Surrogate-model predictions.

* orthorhombic calcium metaplumbate, (100) facet, from the bulk band edges: ML-HSE06 ionisation energy 7.38 eV
* F6 Pd1 Zn1 in R-3, No. 148, (0001) facet, from the bulk band edges: ML-r2SCAN ionisation energy 10.52 eV
* TiTaSbO6 in P-1, (011) surface, from the bulk band edges: ML-r2SCAN ionisation energy 6.88 eV
* trirutile nickel antimonate, (201) facet, from the bulk band edges: ML-r²SCAN+U ionisation energy 7.83 eV
* barium pyrovanadate (Ba2V2O7) in C2/m, No. 12, (11-1) facet, from the bulk band edges: ML-r2SCAN ionisation energy 6.75 eV
* Ca1 Hg1 O6 Ti2 in Ama2, No. 40, (100) facet, from the bulk band edges: ML-HSE06 ionisation energy 6.71 eV
* As2 Cd2 Sr1 in P-3m1, No. 164, (10-12) facet, from the bulk band edges: ML-HSE06 ionisation energy 4.15 eV
* Ge2 Nb1 O6 in C2/c, No. 15, (11-2) facet, from the bulk band edges: ML-r2SCAN ionisation energy 5.50 eV
* Nd3O4F in R-3m, (0001) surface, from the bulk band edges: ML-r2SCAN (remark: 4f levels left out) ionisation energy 5.98 eV
* Ag2 Ba1 F6 in P-1, No. 2, (011) facet, from the bulk band edges: ML-HSE06 ionisation energy 8.55 eV
* Ga1 Li1 Se4 Zn2 in Pm, No. 6, (10-1) facet, from the bulk band edges: ML-r²SCAN+rVV10 ionisation energy 5.57 eV
* indigane (InH3) in P-3c1, No. 165, (10-10) facet, from the bulk band edges: ML-HSE06 ionisation energy 6.27 eV
* Be1 Cr1 Cs2 S4 in Fddd, No. 70, (111) facet, from the bulk band edges: ML-HSE06 ionisation energy 4.80 eV
* Ba1 Li1 Se3 Y1 in P21/m, No. 11, (001) facet, from the bulk band edges: ML-HSE06 ionisation energy 5.18 eV
* iron diselenide (FeSe2) in Pa-3, No. 205, (100) facet, from the bulk band edges: ML-r2SCAN ionisation energy 5.30 eV
* La4Cu6MnS10 in P-1, (001) surface, from the bulk band edges: ML-HSE06 ionisation energy 5.66 eV